# Predictions of a model fitted to DFT for materials that may not exist

Li₂HgSnSe₂S₂ (C2, #5) / ML-r²SCAN+rVV10 and r²SCAN / largest longitudinal open-circuit electric field per unit uniaxial stress: 90 mV m/N
Cu₂MnGeO₄ (Pmn2₁, #31) / ML-r²SCAN and PBEsol+U / largest longitudinal open-circuit electric field per unit uniaxial stress: 130 mV m/N
CaTi(SeO4)3 (R3c) / ML-r2SCAN meta-GGA / largest longitudinal open-circuit electric field per unit uniaxial stress: 49 mV m/N
Na₅Er₄Ge₄O₁₆F (I4̄, #82) / ML-r2SCAN meta-GGA / largest longitudinal open-circuit electric field per unit uniaxial stress: 16 mV m/N